Task: estimate the ML-r2SCAN result for tetragonal Ta5Mo4Mn intermetallic in #123.
Answer: shear modulus of elasticity 85 GPa